1. film of crystalline VN on a-ZrO2, with 2 interfacial O atoms per nm²: ML-r2SCAN (remark: a learned potential made the glass) unrelaxed work of separation 3.1 J m-2
2. strontium indium bismuth oxide (Sr4InBi7O16) (P42/mmc): ML-r2SCAN ion-clamped dielectric constant (r²SCAN) 4.8
3. monolayer SnO on Co(10-10): ML-r2SCAN+rVV10 with HSE06 band edges (remark: this method failed a lab check) Schottky barrier Φn 1.8 eV
4. CuAl3Ge2S2 (P-4m2), aluminum vacancy (V_Al), at the chemical potential limit most favorable to the defect: ML-r2SCAN with HSE06 band edges (remark: further charges may be stable) formation energy ΔEf with the Fermi level at the center of the bandgap 2.2 eV